Estimated by a model fitted to DFT

Task: estimate the ML-predicted HSE06 hybrid DFT result for the Zr_Ga–N_i complex in gallium(III) nitride (GaN).
Answer: Eb (energy cost of separating the pair) for (Zr_Ga–N_i)^2+ formed from Zr_Ga^+ + N_i^+ -0.47 eV

Task: estimate the estimated HSE06 hybrid DFT result for the Ag_Si–Te_Si complex in elemental silicon (Si).
Answer: Eb (energy cost of separating the pair) for (Ag_Si–Te_Si)^+ formed from Ag_Si^0 + Te_Si^+ 1.68 eV

Task: estimate the ML-predicted HSE06 hybrid DFT result for the C_O–Se_O complex in sinoite (disilicon dinitride oxide).
Answer: Eb (energy cost of separating the pair) for (C_O–Se_O)^+ formed from C_O^0 + Se_O^+ 1.19 eV

Q: What does ML-predicted HSE06 hybrid DFT give for the B_In–Ni_In complex in bixbyite indium sesquioxide (Ia-3)?
A: The Eb (energy cost of separating the pair) for Fermi level at the host's own trapped hole's level is 0.36 eV.

Task: estimate the ML-predicted HSE06 hybrid DFT result for the La_Hf–N_i complex in monoclinic hafnium dioxide.
Answer: Eb (energy cost of separating the pair) for (La_Hf–N_i)^2+ formed from La_Hf^- + N_i^3+ 1.22 eV

Task: estimate the estimated HSE06 hybrid DFT result for the Sc_Al–V_Al complex in α-aluminium oxide (R-3c).
Answer: Eb (energy cost of separating the pair) for (Sc_Al–V_Al)^3- formed from Sc_Al^0 + V_Al^3- 0.45 eV

Task: estimate the ML-HSE06 hybrid DFT result for the Mo_Ga–H_i complex in monoclinic gallia.
Answer: Eb (energy cost of separating the pair) for (Mo_Ga–H_i)^2+ formed from Mo_Ga^+ + H_i^+ -0.32 eV

Task: estimate the surrogate HSE06 hybrid DFT result for the Ag_Si–Be_Si complex in low quartz (silicon dioxide).
Answer: Eb (energy cost of separating the pair) for EF at the CBM -2.76 eV